Approximate values: calculated results with some random noise added.

Here the electron barrier height for Nb<sub>3</sub>Ga/Si(100) (remark: this method failed its lab check) is given by approximate r2SCAN with HSE06 band edges as 0.4 eV.
The pair binding energy for neutral defects (energy released on pairing) that approximate HSE assigns to an In–Si defect pair (In<sub>Ga</sub>–Si<sub>Ga</sub>) in zinc-blende GaAs (F-43m) is 0.13 eV.
Q: What is the approximate PBE0 pair binding energy for Sr<sub>Hf</sub><sup>+1</sup> + Zr<sub>Hf</sub><sup>0</sup> → (Sr<sub>Hf</sub>–Zr<sub>Hf</sub>)<sup>+1</sup> (energy released on pairing) for Sr on Hf's site next to Zr on Hf's site in monoclinic HfO2 (P21/c) (remark: the host may rearrange around Sr_Hf–Zr_Hf(+1); the host may rearrange around Sr_Hf(+1))? A: about -0.16 eV.
Note that the approximate r²SCAN migration energy along [0 1 0] for migration of the K interstitial in InGaZnO<sub>4</sub> (P2/m, ordered crystalline, 1+ charge state) (remark: r2SCAN's barrier changed by -0.36 eV from the smaller supercell to the larger, so it may not be converged in the cell's size; In r2SCAN a form with the displaced host atom further from the guest, or the host further rearranged, lies up to 0.2 eV below the lowest compact form) is 1.2 eV.
Going by approximate r2SCAN+rVV10 with HSE06 band edges, the barrier height for electrons going from the substrate to the film for a BaTiO<sub>3</sub>(11-20) [R3m]/ScAlO<sub>3</sub>(100) [Pnma] stack should be about -2.22 eV.
The approximate r2SCAN+rVV10 with HSE06 band edges result for the barrier height for electrons going from the substrate to the film of F-43m GaAs(110) on Fm-3m CaF2(110) is about -1.4 eV.
Our approximate HSE estimate of the barrier height for electrons going from Si to Si<sub>0.5</sub>Ge<sub>0.5</sub> for the Si<sub>0.5</sub>Ge<sub>0.5</sub>/Si(001) heterointerface (remark: the alloy is an ordered stand-in) is 0.2 eV.
Evaluating the E<sub>seg</sub> (relative to bulk GaAs) for interfacial As-site O in the Al<sub>0.5</sub>Ga<sub>0.5</sub>As/GaAs(001) heterostructure (1.56×10¹⁴/cm²) with approximate r²SCAN gives -1.02 eV.
The value we adopt for the approximate r²SCAN E<sub>mig</sub> within the (0 0 1) plane of migration of the O interstitial in BN (P6<sub>3</sub>/mmc, hexagonal, neutral charge state) is 0.47 eV.
Note that the approximate r2SCAN+rVV10 with HSE06 band edges barrier height for holes going from the bottom layer to the top layer for HfNI on SnSe (remark: this method failed a lab check: barrier for holes) is about 0.18 eV.
